Estimated by a model fitted to DFT

compound & theory & remark & result \\
\hline
Zr$_{5}$Si$_{3}$(10$\bar{1}$0) [P6$_{3}$/mcm]/SrSnO$_{3}$(001) [Pnma] interface & estimated r2SCAN+rVV10 & this method failed a lab check: work of separation & interface separation energy 3.62 J/m2 \\
ZrIr$_{3}$(111) [Pm$\bar{3}$m]/CaSnO$_{3}$(0001) [R$\bar{3}$] interface & estimated r2SCAN+rVV10 & this method failed a lab check: work of separation & interface separation energy 1.26 J/m2 \\
Cu$_{3}$Au(111) deposited on tugarinovite-structured MoO$_{2}$($\bar{1}$01) & estimated r2SCAN+rVV10 & this method has passed no lab check, and failed one on pairs that react & work of interfacial separation per unit area 1.24 J/m2 \\
Y$_{5}$Si$_{3}$(10$\bar{1}$0) [P6$_{3}$/mcm]/BaF$_{2}$(110) [Fm$\bar{3}$m] interface & estimated r2SCAN+rVV10 & this method failed a lab check: work of separation & interface separation energy 1.07 J/m2 \\